# Predictions of a model fitted to DFT for real and hypothetical materials (not first-principles results)

formula  space group  functional  predicted band-gap energy [eV]
Hg8IrSe15  #1  ML-r²SCAN+rVV10  0.00